Learned estimates of DFT results for possibly hypothetical materials:

| formula | symmetry | method | photon energy at which the direct absorption coefficient reaches 1 μm⁻¹ [eV] |
|---|---|---|---|
| Ca3AsP2 | P-62m | ML-r2SCAN+rVV10 shifted to the HSE06 gap | 2.2 |
| BaSrLi2Te2F2 | P4mm | ML-r2SCAN shifted to the HSE06 gap | 3.7 |
| C₁₂H₁₁N₃SeS | No. 2 | ML-r2SCAN+rVV10 shifted to the HSE06 gap | 3.2 |
| CaHg3F8 | Pm-3m | ML-r2SCAN shifted to the HSE06 gap | 4.6 |
| Sr₄Nb₃O₁₀(PO₄) | No. 1 | ML-r2SCAN shifted to the HSE06 gap | 4.4 |
| Cr5In6Ga3Ag2S22 | C2 | ML-r2SCAN shifted to the HSE06 gap | 1.9 |
| Cs₂Li₂TiSe₄ | No. 132 | ML-r2SCAN+rVV10 shifted to the HSE06 gap | 3.2 |
| CaSn(CO₃)₂ | No. 25 | ML-r2SCAN+rVV10 shifted to the HSE06 gap | 4.8 |
| In₃Ag₃TeSe₃S₂ | No. 7 | ML-r2SCAN+rVV10 shifted to the HSE06 gap | 1.3 |
| BaCe₂Si₂S₈ | No. 9 | ML-r2SCAN+rVV10 shifted to the HSE06 gap | 3.6 |
| TlBaAlF6 | C2 | ML-r2SCAN+U shifted to the HSE06 gap | 6.6 |
| Ba₃Cr₂O₆ | No. 167 | ML-r2SCAN+U shifted to the HSE06 gap | 4.1 |
| K3NaZn2H8 | P-3m1 | ML-r2SCAN shifted to the HSE06 gap | 5.5 |
| Rb₂H₆WO₆Cl₂ | No. 14 | ML-r2SCAN shifted to the HSE06 gap | 5.4 |
| Cs₃TiOF₅ | No. 107 | ML-r2SCAN shifted to the HSE06 gap | 6.3 |
| La₃CuO₆ | No. 148 | ML-r2SCAN shifted to the HSE06 gap | 2.7 |
| Rb₃SeO₄F | No. 215 | ML-r2SCAN shifted to the HSE06 gap | 6.8 |
| BaPdSc2O6 | P21/c | ML-r2SCAN shifted to the HSE06 gap | 3.4 |
| BiNiSc₂O₆ | No. 146 | ML-r2SCAN shifted to the HSE06 gap | 1.3 |
| Ag₈Cr₃O₁₂Br₂ | No. 176 | ML-r2SCAN shifted to the HSE06 gap | 2.6 |
| Tl₂TcI₄Cl₂ | No. 1 | ML-r2SCAN+rVV10 shifted to the HSE06 gap | 1.9 |
| AuBN₂ | No. 63 | ML-r2SCAN shifted to the HSE06 gap | 1.8 |
| Ga₂CO₅ | No. 62 | ML-r2SCAN shifted to the HSE06 gap | 5.8 |
| BiP₄S₃I | No. 64 | ML-r2SCAN+rVV10 shifted to the HSE06 gap | 2.5 |